| compound | space group | case | functional | remark | result |
|---|---|---|---|---|---|
| CuBS2 | #14 | fluorine substitutional on sulfur (FS) | an ML model of the study of a defect (r2SCAN+rVV10, against HSE06's band edges) | further charges may be stable | ΔEf of the defect at midgap under optimal growth conditions for its formation 1.88 eV |
| Mg2Cd3Se5 | #119 | hydrogen substitutional on selenium (HSe), under the most favorable growth conditions for the defect | ML-r2SCAN+rVV10 with HSE06 band edges | further charges may be stable | defect formation energy with EF halfway between the VBM and CBM 1.53 eV |
| HfSi3O8 | #1 | hafnium-site vacancy (VHf), under the most favorable growth conditions for the defect | ML-r2SCAN with HSE06 band edges | further charges may be stable | defect formation energy with EF halfway between the VBM and CBM 4.99 eV |
| B8SbAs7 | #216 | interstitial hydrogen (H_i) | an ML model of the study of a defect (r2SCAN, against HSE06's band edges) | further charges may be stable | ΔEf of the defect at midgap under optimal growth conditions for its formation 2.77 eV |
| Ba4Gd4Zn3O13 | #166 | barium antisite on the gadolinium site (BaGd), under the most favorable growth conditions for the defect | ML-r2SCAN with HSE06 band edges | further charges may be stable | defect formation energy with EF halfway between the VBM and CBM 0.61 eV |
| calcium pyrovanadate | #2 | interstitial oxygen (O_i), under the most favorable growth conditions for the defect | ML-r2SCAN with HSE06 band edges | further charges may be stable | defect formation energy with EF halfway between the VBM and CBM 2.13 eV |
| La5ScN6 | #12 | interstitial nitrogen (N_i), under the most favorable growth conditions for the defect | ML-r2SCAN with HSE06 band edges | further charges may be stable | defect formation energy with EF halfway between the VBM and CBM 1.24 eV |
| MgGa2GeN4 | #121 | carbon substitutional on nitrogen (CN), under the most favorable growth conditions for the defect | ML-r2SCAN with HSE06 band edges | further charges may be stable | defect formation energy with EF halfway between the VBM and CBM 2.58 eV |